Machine-learning estimates, not calculations

- 4H-SiC [P63mc], Be_C-Ga_Si complex: ML-predicted HSE06 complex binding energy, Be_C(-2) + Ga_Si(-1) → Be_C–Ga_Si(-3) -1.54 eV